Machine-learning estimates, not calculations

An extra, interstitial copper atom beside substitutional zirconium on the gallium sublattice in β-Ga2O3 was studied in ML-predicted HSE06, where its binding energy of the complex formed via Zr_Ga(+1) + Cu_i(-1) → Zr_Ga–Cu_i(0) equals 0.88 eV. The Cr_i-Li_i pair in α-quartz SiO2 was studied in estimated HSE06, where its binding energy (positive if they attract) (Cr_i(-1) + Li_i(+1) → Cr_i–Li_i(0)) equals 2.02 eV. Within surrogate HSE06, a nearest-neighbor pair of substitutional zirconium on the gallium sublattice and a copper atom occupying a gallium site in zinc-blende GaAs (F-43m) is found to have a binding energy for Cu_Ga(-2) + Zr_Ga(+1) → Cu_Ga–Zr_Ga(-1) of 0.64 eV. An interstitial H atom as a nearest neighbour of a single Si atom replacing F in fluorite CaF2 was studied in estimated HSE06, where its complex binding energy for total charge -3 equals -0.59 eV.